Formula, Space group, Functional, Energy at which direct absorption first reaches 1 per micrometre [eV]
AgInSnCl6, P312, ML-r2SCAN+rVV10 shifted to the HSE06 gap, 3.50
Hf7SiS4N8, P6_3/mmc, ML-r2SCAN shifted to the HSE06 gap, 2.89